Neither calculated nor measured, every value below is a machine-learned model's estimate of what the named method would find. Some random noise has been added.

For YOF(0001) (rhombohedral oxyfluoride type) coated with Pd(001), with an amount of S equivalent to 1.07 ML at the boundary (remark: not checked against measurements), ML-estimated r²SCAN gives the film-substrate work of separation (including relaxation, with the impurity remaining on the surface where it is more stable) as 0.06 J/m².
For the dopant-decorated vacancy C2V in diamond cubic Si (Fd-3m) after capturing an interstitial Hf atom, we find the ML-estimated HSE06 trapping energy (energy released when the neutral cluster binds one more neutral interstitial) to be 5.6 eV.
Note on an interface between Sc₅Si₃ and Si(111) containing Pd at an interstitial site (remark: an idealized interface): energy of segregation (dopant at the optimal interface site minus dopant in the semiconductor) with ML-estimated r²SCAN is about -1.7 eV.
The ML-estimated HSE06 number for the binding energy (positive if they attract) (between neutral defects) of the B_Si–Hf_Si center in Si-I is 0.9 eV.
ML-estimated r²SCAN interface segregation energy (lowest-energy interface site minus semiconductor bulk site) for an interstitial Fe atom at the buried interface of HfN-covered Si(111) (remark: an idealized interface): -1.2 eV.
Using ML-estimated r²SCAN, we find that the interfacial dopant segregation energy for substitutional Zn where Er₅Si₃ meets Si(100) (remark: an idealized interface) is about -1.8 eV.
The ML-estimated r²SCAN data give the work of adhesion (energy per area to part the interface into relaxed surfaces, leaving the impurity where the energy is lower) for Sb(0001) bonded to Hf-terminated HfB₂(0001) (aluminium diboride type) with 9.8 Si atoms per square nanometre in between (remark: not checked against measurements) as 0.6 J/m².
Q: What is the ML-estimated HSE06 binding energy (positive if they attract) (between neutral defects) for a nearest-neighbor Sb_{Se}–Zr_{i} pair in 2H-WSe2? A: about 1.8 eV.
